Tl(0001) deposited on WO$_{2}$(111) by ML-r²SCAN+rVV10 (remark: this method failed a lab check) -> ideal work of separation 0.85 J/m²
Fe(110) deposited on IrO$_{2}$(100) by ML-r²SCAN+rVV10 (remark: this method failed a lab check) -> ideal work of separation 4.12 J/m²
Ga(010) on Al2SiO5(101) (andalusite structure) by ML-r²SCAN+rVV10 (remark: this method failed a lab check) -> ideal work of separation 0.65 J/m²
Fe(110) deposited on VC(110) by ML-r²SCAN+rVV10 (remark: this method failed a lab check) -> ideal work of separation 5.05 J/m²
RuAl(110) deposited on Sr-ended SrVO$_{3}$(001) by ML-r²SCAN+rVV10 (remark: this method failed a lab check) -> ideal work of separation 1.14 J/m²
Mg(0001) deposited on Ta$_{2}$B(101) by ML-r²SCAN+rVV10 (remark: this method failed a lab check) -> ideal work of separation 2.69 J/m²
Nb(110) on B-ended Mo2B(001) (CuAl2 structure) by ML-r²SCAN+rVV10 (remark: this method failed a lab check) -> ideal work of separation 5.17 J/m²
AgMg(110) deposited on Ti-ended CaTiO$_{3}$(010) by ML-r²SCAN+rVV10 (remark: this method failed a lab check) -> ideal work of separation 1.21 J/m²
Cu(001) deposited on VB(101) by ML-r²SCAN+rVV10 (remark: this method failed a lab check) -> ideal work of separation 3.66 J/m²
Ir(111) on YB2(10−11) (aluminium diboride structure) by ML-r²SCAN+rVV10 (remark: this method failed a lab check) -> ideal work of separation 3.99 J/m²
Pt$_{3}$Sn(111) deposited on LiF(001) by ML-r²SCAN+rVV10 (remark: this method failed a lab check) -> ideal work of separation 0.41 J/m²
RuAl(110) on CoSi2(111) (fluorite structure) by ML-r²SCAN+rVV10 (remark: this method failed a lab check) -> ideal work of separation 3.92 J/m²
Ba(110) deposited on Ta$_{2}$O$_{5}$(100) by ML-r²SCAN+rVV10 (remark: this method failed a lab check) -> ideal work of separation 1.60 J/m²
Al$_{3}$Sc(111) deposited on RuB$_{2}$(110) by ML-r²SCAN+rVV10 (remark: this method failed a lab check) -> ideal work of separation 3.22 J/m²
Na(110) on Sc2Si2O7(110) (thortveitite structure) by ML-r²SCAN+rVV10 (remark: this method failed a lab check) -> ideal work of separation 0.52 J/m²
CoAl(110) deposited on Si$_{2}$N$_{2}$O(110) by ML-r²SCAN+rVV10 (remark: this method failed a lab check) -> ideal work of separation 1.95 J/m²